ML estimates for real and hypothetical materials (not calculations):

| Formula | Space group | Method | ε_2^inter(1 eV) |
|---|---|---|---|
| Sr3Mn3Zn | Cmcm | ML-r2SCAN | 30.0 |